Properties predicted by machine learning.

ML-r2SCAN+rVV10 with HSE06 band edges gives single-layer ZrS3 on a Sc (0001) electrode (remark: this method failed a lab check) a Schottky barrier height for electrons of -0.07 eV.
ML-HSE06+D3 gives tetragonal In2ZnBe9GeAs10 (I-42m) a predicted E_g of 1.19 eV.
ML-r²SCAN gives the (001) surface of SmPd2Sn (Pmma) a meta-GGA (r2SCAN) adsorption energy for *O of -0.79 eV.
ML-r²SCAN predicts that orthorhombic Gd-Hf compound Gd2Hf3 (Cmcm) has a shear modulus of elasticity of 35.6 GPa.
ML-HSE06 gives tetragonal IrAsO4 (I4_1/amd) an ε_∞ of 4.45.
ML-r2SCAN with hybrid band edges predicts that amorphous Ta0.6Ge0.4O2.3 on InGaP2 (remark: a learned potential made the glass; this method failed a lab check) has a conduction band offset (insulator relative to the semiconductor) of 1.45 eV.
ML-r²SCAN predicts that the interchange of one Sc atom and one La atom in tetragonal La-Sc-Pt compound LaSc2Pt (P4/mmm) (charge: 0) has a close anti-site pair energy of 0.33 eV.
ML-r2SCAN+rVV10 predicts that melt-quenched amorphous Ta23In9Se68 (at.%) (remark: a learned potential made the glass) has a mass density of 6.63 g/cm³.
ML-HSE06 predicts that monoclinic CoV2Te6 (cobalt vanadium telluride) (C2/m) has a predicted E_g of 0.00 eV.
ML-r2SCAN with HSE06 band edges predicts that 3C-SiC (100) covered by YIr2 (remark: this method failed a lab check) has a Schottky barrier height for electrons of 0.65 eV.
ML-r²SCAN predicts that the (10-10) face of hexagonal Os5Ir2B7 (osmium iridium boride) (P-6m2) has an E_vac − E_F of 5.20 eV.
ML-r²SCAN gives hexagonal MnSc6AsP (P-62m) a predicted E_g of 0.00 eV.